# Neural-network predictions for materials that may not exist (not calculations)

| Crystal | Symmetry | Case | Functional | Remark | Result |
|---|---|---|---|---|---|
| Al₃Ga–amorphous HfO₂ interface, with 4.5 O/nm² at the interface | - | - | ML-r2SCAN | a learned potential made the glass | W_sep (unrelaxed) 3.23 J m⁻² |
| amorphous Sn80Mo14Ga6 oxide | - | - | ML-r2SCAN with HSE06's shift | a learned potential made the glass; this method failed a lab check | estimated E_Tauc 2.94 eV |
| orthorhombic HfTaFe₄ | Pbcm | - | ML-r2SCAN | - | intraband plasma frequency 2.95 eV |
| tetragonal TiMo₂Ge | P4₂/mmc | (111) surface | ML-r2SCAN | - | vacuum work function 3.99 eV |